Estimates, from a fitted model

For each compound: ML-estimated formation enthalpy [eV/atom]; ML-estimated atomic volume [Å^3]
BaPuPd2S5 | -1.36, 21.9
ThCd (Pm-3m, No. 221) | -0.21, 27.9
PuS2 | -1.86, 20.7
Th2C3 | -0.46, 16.34
HoUAs3 | -1.13, 21.7
MnNi2O6U | -2.23, 11.37
UI2O6 | -1.62, 17.35
ThNi3 | -0.40, 15.46